Estimated by a model fitted to DFT

[surrogate r2SCAN+rVV10] GeTe(111) (Fm3̄m) on ZnO(101̄0) (P6₃mc): work of separation = 0.71 J/m²
[surrogate r2SCAN+rVV10] C2/m NbAs2(001) on Pm-3m TmMg(110): work of separation = 3.63 J/m²
[surrogate r2SCAN+rVV10] NbRu(111) (P4/mmm) on Mg₂Ge(110) (Fm3̄m) (remark: this method failed a lab check: work of separation): work of separation = 2.97 J/m²
[surrogate r2SCAN+rVV10] KTbS₂(101̄4) (R3̄m) on BaTiO₃(110) (P4mm): work of separation = 0.78 J/m²
[surrogate r2SCAN+rVV10] P63/mmc Nb4AlC3(0001) on Imm2 SrSi6N8(110) (remark: this method failed a lab check: work of separation): work of separation = 3.73 J/m²
[surrogate r2SCAN+rVV10] Cd(0001) on ZrC(110) (remark: this method has passed no lab check, and failed one on pairs that react): work of separation = 2.32 J/m²
[surrogate r2SCAN+rVV10] KErS₂(0001) (R3̄m) on LaNbO₄(221̄) (C2/c): work of separation = 0.32 J/m²
[surrogate r2SCAN+rVV10] Ti₃AlC₂(0001) (P6₃/mmc) on PbSb₂O₆(112̄0) (P3̄1m) (remark: this method failed a lab check: work of separation): work of separation = 4.93 J/m²